Surrogate-model predictions

With surrogate r²SCAN+rVV10, we obtain for Tl(0001) bonded to YSi(010) (remark: this method has passed no lab check, and failed one on pairs that react) an ideal work of separation (W$_{sep}$) of 1.3 J m-2.

Calculations on a SrWO$_4$(101)/Sr$_2$Ta$_2$O$_7$(010) stack with surrogate r²SCAN+rVV10 yield a separation work of 0.8 J m-2.

With surrogate r²SCAN+rVV10, we obtain for a GaP(100)/BaWO$_4$(001) stack a separation work of 0.77 J m-2.

With surrogate r²SCAN+rVV10, we obtain for a TaGe$_2$(0001)/SrTl(111) stack a separation work of 1.77 J m-2.

Calculations on a hexagonal Co(0001)/As$_2$Se$_3$(010) stack with surrogate r²SCAN+rVV10 (remark: this method failed a lab check: work of separation) yield a separation work of 1.84 J m-2.

Calculations on a TiAlN$_2$(001) [rock salt (100)]/PtO$_2$(110) stack with surrogate r²SCAN+rVV10 (remark: this method failed a lab check: work of separation) yield a separation work of 4.55 J m-2.

Calculations on I-42d CaGeN2(110) on P63mc InN(10-10) with surrogate r²SCAN+rVV10 yield a separation work of 1.27 J m-2.

With surrogate r²SCAN+rVV10, we obtain for Fm-3m Rh(110) on P63/mmc Be(0001) a separation work of 4.79 J m-2.

With surrogate r²SCAN+rVV10, we obtain for a NbIr(101)/Ba$_2$SnO$_4$(001) stack (remark: this method failed a lab check: work of separation) a separation work of 1.37 J m-2.

With surrogate r²SCAN+rVV10, we obtain for Na(110) bonded to Ta$_3$N$_5$(110) (remark: this method failed its lab check) an ideal work of separation (W$_{sep}$) of 1.04 J m-2.

With surrogate r²SCAN+rVV10, we obtain for a Nb(100)/AgAlTe$_2$(110) stack (remark: this method failed a lab check: work of separation) a separation work of 2.45 J m-2.

Calculations on a ScPt$_3$(100)/TbN(100) stack with surrogate r²SCAN+rVV10 (remark: this method failed a lab check: work of separation) yield a separation work of 2.39 J m-2.

Calculations on TiN(001) bonded to YAlO$_3$(100) with surrogate r²SCAN+rVV10 (remark: this method failed a lab check: a work of adhesion's change between two substrates) yield an ideal work of separation (W$_{sep}$) of 1.4 J m-2.

With surrogate r²SCAN+rVV10, we obtain for Fm-3m CoSi2(111) on C2/m Sc2Si2O7(110) (remark: this method failed a lab check: work of separation) a separation work of 0.93 J m-2.

With surrogate r²SCAN+rVV10, we obtain for Pm-3m BaNbO3(100) on Pm-3m HoMg(100) a separation work of 2.8 J m-2.

With surrogate r²SCAN+rVV10, we obtain for P6422 TaSi2(10-11) on Fm-3m Pb(111) a separation work of 1.66 J m-2.

Calculations on a Ru$_4$Si$_3$(001)/Ga$_2$Se$_3$(010) stack with surrogate r²SCAN+rVV10 (remark: this method failed a lab check: work of separation) yield a separation work of 1.77 J m-2.

Calculations on a Th(110)/Ca$_3$BiN(110) stack with surrogate r²SCAN+rVV10 (remark: this method failed a lab check: work of separation) yield a separation work of 1.11 J m-2.

Calculations on a Sr$_3$GeO(100)/TiS$_3$(001) stack with surrogate r²SCAN+rVV10 yield a separation work of 1.36 J m-2.

With surrogate r²SCAN+rVV10, we obtain for a HfS$_2$(0001)/PtO$_2$(110) stack a separation work of 0.37 J m-2.

Calculations on an YNi$_2$(100)/FeAs$_2$(010) stack with surrogate r²SCAN+rVV10 (remark: this method failed a lab check: work of separation) yield a separation work of 3.18 J m-2.

Calculations on a Ti$_5$Al$_2$C$_3$(0001)/TeO$_2$(100) stack with surrogate r²SCAN+rVV10 (remark: this method failed a lab check: work of separation) yield a separation work of 6.37 J m-2.

Calculations on a SnSe(100) [Pnma]/ZnSe(110) stack with surrogate r²SCAN+rVV10 yield a separation work of 0.31 J m-2.

Calculations on P63/mmc MoTe2(0001) on Cmce KO(111) with surrogate r²SCAN+rVV10 yield a separation work of 0.27 J m-2.

With surrogate r²SCAN+rVV10, we obtain for a VB$_2$(10$\bar{1}$1)/TiIr$_3$(110) stack a separation work of 4.51 J m-2.

Calculations on I4/mmm Bi2O2Se(103) on P4/nmm PrOCl(001) with surrogate r²SCAN+rVV10 yield a separation work of 0.5 J m-2.

With surrogate r²SCAN+rVV10, we obtain for a MoN(11$\bar{2}$0)/Ca$_3$Ti$_2$O$_7$(110) stack (remark: this method failed a lab check: work of separation) a separation work of 1.77 J m-2.

With surrogate r²SCAN+rVV10, we obtain for CoAl(110) bonded to Ti-terminated PbTiO$_3$(100) (remark: this method failed a lab check: a work of adhesion's change between two substrates) an ideal work of separation (W$_{sep}$) of 1.95 J m-2.

Calculations on a SrF$_2$(110)/ThO$_2$(110) stack with surrogate r²SCAN+rVV10 yield a separation work of 1.87 J m-2.

With surrogate r²SCAN+rVV10, we obtain for P-6m2 TaN(11-20) on I-42d AgGaSe2(103) (remark: this method failed a lab check: work of separation) a separation work of 1.93 J m-2.

Calculations on a NdMg$_2$(110)/CsBr(110) stack with surrogate r²SCAN+rVV10 (remark: this method failed a lab check: work of separation) yield a separation work of 0.48 J m-2.

Calculations on a LuRh$_2$(100)/Ba$_2$Nb$_5$O$_9$(001) stack with surrogate r²SCAN+rVV10 yield a separation work of 2.12 J m-2.